According to ML-r²SCAN, the amorphous SiO₂/HfO₂ interface modified by an oxide layer of 75 at.% Tc and 25 at.% Nb on a cation basis (remark: a learned potential made the glass; this method failed a lab check; the HfO2 is largely crystalline) has a Vth shift of -0.192 V. According to ML-r²SCAN, amorphous Ti₀.₃₉N₀.₃₅H₀.₂₆ (density 1.986 g/cm³) (remark: a learned potential made the glass) has a static dielectric constant ε0 of 18.4. According to ML-r²SCAN, amorphous Al₀.₈₄P₀.₁₆O₁.₆₆ (remark: a learned potential made the glass) has a static dielectric constant ε0 of 7.28. At the ML-r2SCAN with HSE06 band edges level, N on the Si site in triclinic Fe1 Ga8 O28 Si7 (P1, #1) (remark: further charges may be stable) shows a (0/-1) defect level above the top of the valence band of 2.35 eV. According to ML-r²SCAN, a Ti₃Pt/amorphous HfSiO₄ gate stack (remark: a learned potential made the glass; this method failed a lab check) has an effective work function (EWF) of 3.97 eV. At the ML-r2SCAN+rVV10 level, monoclinic Na2 S6 Sc2 Te1 (C2/m, #12) shows a hole mass of 1.10 m0. According to ML-r2SCAN+rVV10, triclinic F13 O4 Sn2 Ti2 V1 (P1̄, #2) has a formation enthalpy of -3.05 eV/atom. According to ML-r²SCAN, hexagonal Ga4 Ge4 La3 Mn12 (P6̄m2, #187) has a formation enthalpy of -0.35 eV/atom. At the ML-r2SCAN+U level, orthorhombic N1 Nb1 O7 Tc1 Ti2 (Amm2, #38) shows a formation enthalpy of -2.60 eV/atom. According to ML-r²SCAN, amorphous Co49Fe42B9 (remark: a learned potential made the glass) has a formation energy E_f of 0.05 eV/atom. According to ML-r²SCAN, Nd7Mg3InB28Ru28 (Pm) has a modulus of elasticity in shear of 111 GPa. At the ML-r2SCAN on a learned potential's paths level, O vacancy hopping in triclinic O5 Pb1 Ta1 Y1 (P1̄, #2) (ion charge: -2, path: the easiest) shows a diffusion barrier of 0.62 eV. According to ML-r²SCAN, a neutral O-site vacancy in cubic Ba2 O6 Ti1 Zr1 (Fm3̄m, #225) (oxygen chemical potential at its upper limit) has a formation enthalpy of 6.07 eV. At the ML-r²SCAN level, trigonal Nd4 O5 S1(011̄2) surface (P3̄m1, #164) (remark: 4f levels left out) shows a VBM depth below vacuum of 4.71 eV. At the ML-r2SCAN+D3 level, amorphous Sb11Si16Te69S4 (remark: a learned potential made the glass) shows an energy of formation of 0.01 eV/atom. According to ML-r²SCAN, cubic SnP₂O₇ (tin(IV) pyrophosphate) (Pa3̄, #205) has a hole mass of 9.3 m0.